Surrogate-model predictions for possibly hypothetical materials (not first-principles results):

Compound	Method	Remark	Young's modulus [GPa]
amorphous Sb25As22P13Te40	ML-r2SCAN+rVV10	a learned potential made the glass	24
glassy aluminum lithium oxide (Al0.83Li0.17O1.33)	ML-r2SCAN+rVV10	a learned potential made the glass	140
glassy silicon yttrium aluminum oxide (Si0.49Y0.42Al0.09O1.745)	ML-r2SCAN+rVV10	a learned potential made the glass	93
amorphous Nb73Ti23K4 oxide	ML-r2SCAN+rVV10	a learned potential made the glass	73
glassy SiB1.6C1.4 (density 2.679 g/cm³)	ML-r2SCAN+rVV10	a learned potential made the glass	300
glassy Ge-doped SnO2 (18 cation % Ge)	ML-r2SCAN+rVV10	a learned potential made the glass	115
glassy Se-Fe-S (37 at.% Fe and 14 at.% S, balance Se)	ML-r2SCAN+rVV10	a learned potential made the glass	31
glassy silicon zirconium yttrium oxide (Si0.79Zr0.15Y0.06O1.97)	ML-r2SCAN+rVV10	a learned potential made the glass	68
amorphous As9S33Se58	ML-r2SCAN+rVV10	a learned potential made the glass	11
glassy Si-Se-S (30 at.% Se and 28 at.% S, balance Si)	ML-r2SCAN+rVV10	a learned potential made the glass	21
glassy HfSiAlON (23.9 at.% Hf, 8.4 at.% Si, 5.7 at.% Al, 39.7 at.% O and 22.3 at.% N)	ML-r2SCAN+rVV10	a learned potential made the glass	155
amorphous La61Pb39 oxide	ML-r2SCAN+rVV10	a learned potential made the glass	49
amorphous Al oxynitride with 49% N	ML-r2SCAN+rVV10	a learned potential made the glass	201
a-Bi7As3	ML-r2SCAN+rVV10	a learned potential made the glass	29
glassy SiZnON (26.9 at.% Si, 16.5 at.% Zn, 29.5 at.% O and 27.2 at.% N)	ML-r2SCAN+rVV10	a learned potential made the glass	131
glassy Se-As-S (19 at.% As and 7 at.% S, balance Se)	ML-r2SCAN+rVV10	a learned potential made the glass	13
glassy Si-Mn-H (33 at.% Mn and 13 at.% H, balance Si, density 2.130 g/cm³)	ML-r2SCAN+rVV10	a learned potential made the glass	126
glassy SiAlNbON (20.6 at.% Si, 10.7 at.% Al, 6.9 at.% Nb, 36.5 at.% O and 25.3 at.% N)	ML-r2SCAN+rVV10	a learned potential made the glass	147
a-Fe-B-Ta (28 at.% B and 14 at.% Ta, balance Fe)	ML-r2SCAN	a learned potential made the glass; the modulus is about 15% above a fully relaxed glass's	197
amorphous Zr37Pt48Co10Cu5	ML-r2SCAN	a learned potential made the glass; the modulus is about 15% above a fully relaxed glass's	111
glassy AlLaON (34.3 at.% Al, 8 at.% La, 46.2 at.% O and 11.5 at.% N)	ML-r2SCAN+rVV10	a learned potential made the glass	135
glassy silicon calcium strontium oxide (Si0.6Ca0.34Sr0.06O1.6)	ML-r2SCAN+rVV10	a learned potential made the glass	69
a-W-Cu (24 at.% Cu, balance W)	ML-r2SCAN	a learned potential made the glass; the modulus is about 15% above a fully relaxed glass's	195
amorphous Si66Zr18Al16 oxynitride with 11% N	ML-r2SCAN+rVV10	a learned potential made the glass	92
glassy Se-Te-Ge-S (28 at.% Te, 15 at.% Ge and 9 at.% S, balance Se)	ML-r2SCAN+rVV10	a learned potential made the glass	16
glassy tantalum bismuth zinc oxide (Ta0.63Bi0.2Zn0.17O2.045)	ML-r2SCAN+rVV10	a learned potential made the glass	82
glassy Te-Sb-Ge (26 at.% Sb and 15 at.% Ge, balance Te)	ML-r2SCAN+rVV10	a learned potential made the glass	22
amorphous Ga91La9 oxide	ML-r2SCAN+rVV10	a learned potential made the glass	110
glassy zinc boron oxide (Zn0.69B0.31O1.155)	ML-r2SCAN+rVV10	a learned potential made the glass	79
amorphous As45Hf33Al22 oxide	ML-r2SCAN+rVV10	a learned potential made the glass	87
amorphous Ta92Nb5Ba3 oxide	ML-r2SCAN+rVV10	a learned potential made the glass	89
amorphous Ga71S23Te6	ML-r2SCAN+rVV10	a learned potential made the glass	70